Cl1 F1 N2 Zn4 (102) (space group I-42m, #121), from the bulk band edges
functional: ML-r²SCAN
E_vac − E_VBM: 5.84 eV

barium (0001) (space group P63/mmc, #194)
functional: an ML model of the study of adsorption in HSE06 (starting from r2SCAN's structures)
adsorption energy E_ads of F at the HSE06 level: -2.78 eV

YRh5 on top of 4H-SiC(0001)
functional: ML-r2SCAN with HSE06 band edges
remark: this method failed a lab check
electron Schottky barrier: 1.36 eV

La1 Lu3 O6 (space group R3m, #160)
functional: ML-r²SCAN
estimated bandgap energy: 3.94 eV

I-4 InPS4(100) on R-3c Al6Ge5(10-11)
functional: ML-r2SCAN+rVV10
remark: this method failed a lab check
work of separation: 1.14 J/m²

Tl3TiCl6 (space group P21/c)
functional: ML-r2SCAN+U and HSE06
high-frequency relative permittivity: 3.88

Fe (space group R-3m), dilute La solute
functional: ML-r2SCAN+rVV10
solution enthalpy referenced to the pure solute element: 3.49 eV

TaIr on top of ZnS(001)
functional: ML-r²SCAN
interface energy: 1.25 J/m²

Au(001)/fluorite-type ThO2(110) interface
functional: ML-r2SCAN+rVV10
remark: this method failed a lab check
work of separation: 0.91 J/m²

Ac2 La6 S3 Se9 (111) (space group Fm-3m, #225)
functional: ML-GGA-PBEsol
surface formation energy: 0.54 J/m²

Lu3 O6 Sc1 (space group R-3, #148), Lu-site Ni
functional: ML-DD-RSH-CAM
remark: further charges may be stable
(0/+1) thermodynamic transition level above the valence band edge: 1.29 eV

junction between NaSbO3 and PbZrO3, pseudomorphic on NaTaO3(001)
functional: an ML model of a dielectric-dependent hybrid with spin–orbit coupling
remark: this method failed a lab check
conduction-band offset (PbZrO3 minus NaSbO3): 1.41 eV

Au1 Ca1 Fe1 Ga1 (space group Cmc21, #36)
functional: ML-r²SCAN
plasma energy ħω_p: 3.15 eV

Bi(0001) on LaAlO3(10−14) (rhombohedral perovskite structure)
functional: ML-r2SCAN+rVV10
remark: this method failed a lab check
work of separation: 0.39 J/m²

W(100) [Im-3m] contact to rhombohedral Bi2Se3(0001)
functional: ML-r2SCAN+rVV10 with HSE06 band edges
remark: this method failed a lab check
electron Schottky barrier: -0.54 eV

Co1 Ga6 Rh5 (space group Immm, #71)
functional: ML-r²SCAN
ΔHf: -0.64 eV/atom

RbBiTe2 (space group R-3m)
functional: ML-r²SCAN
static relative permittivity: 33.1

Cu2InAlTe2Se2 (space group C2)
functional: ML-HSE
estimated bandgap energy: 1.35 eV

Sn-doped hcp-Co at 450 K
functional: ML-r²SCAN
free energy of grain boundary segregation: -0.58 eV

MgRhSn5 (space group P4/mmm)
functional: ML-r²SCAN
intrinsic resistivity at 300 K: 34.5 micro-ohm cm

Br1 Cl1 H2 O2 Pb2 (space group Cm, #8), interchange of one Cl atom and one Br atom, charge: 0
functional: ML-r²SCAN
total energy change on exchanging the positions of two nearby atoms: 0.14 eV

Au5 Ni9 Pd6 Sc30 (space group Imm2, #44)
functional: ML-r2SCAN+rVV10
B0: 98 GPa

Al2 Mg1 Te4 (space group R-3m, #166)
functional: ML-r2SCAN+rVV10
remark: without LO-TO splitting
highest phonon wavenumber at q = 0 (without LO–TO splitting): 401 cm-1

H4 Li3 Pd2 (space group I4/mmm, #139)
functional: ML-r²SCAN
plasma energy ħω_p: 5.14 eV